ML-r2SCAN predicts that La4Al2Zn2Ni3Pd12 (P-4m2, tetragonal) has an elastic modulus c11 of 175 GPa.
ML-r2SCAN gives ZrTiCu2 (P4mm, tetragonal) an elastic modulus c11 of 178 GPa.
ML-r2SCAN predicts that MgNi4Al (F-43m, cubic) has an elastic modulus c11 of 230 GPa.
ML-r2SCAN predicts that Ti8Pd3Mg (P4/mmm, tetragonal) has an elastic modulus c11 of 217 GPa.
ML-r2SCAN predicts that YInZr (I4mm, tetragonal) has an elastic modulus c11 of 101 GPa.
ML-r2SCAN+rVV10 gives AgTbS2 (P63/mmc, hexagonal) an elastic modulus c11 of 96 GPa.
ML-r2SCAN+U predicts that NiSiB2O6 (C2/c) has an elastic modulus c11 of 467 GPa.
ML-r2SCAN predicts that ScRh3 (Pmmn, orthorhombic) has an elastic modulus c11 of 327 GPa.